Values estimated by a neural network for possibly hypothetical materials:

Task: estimate the ML-r2SCAN result for CaNi3O30Sn19Te in P312.
Answer: longitudinal g_max 49 mV m/N

Task: estimate the ML-r2SCAN result for a neutral O vacancy in La3NbWO6S3 in P63/m (O-rich).
Answer: total moment difference (final − initial) 0.01 μB

Q: What does ML-r2SCAN give for BiMn3Sc in Cmcm?
A: The ρλ along the most favorable axis is 20.1 ×10⁻¹⁶ Ω m².

Q: What does ML-r2SCAN give for Ti2Nb2W2Zn in I4mm?
A: The ρλ along the most favorable axis is 7.4 ×10⁻¹⁶ Ω m².